* Hf3Ti14Al12Zn14 [P-6]: ML-r²SCAN, quasi-harmonic to first order average linear CTE at 300 K (r2SCAN) 10.5 10⁻⁶/K
* WMgBa2O6 [P2_1/c, #14], vacancy-mediated Mg self-diffusion, ion charge: 2, path: the easiest: ML-r²SCAN on a learned potential's paths migration barrier Em 3.65 eV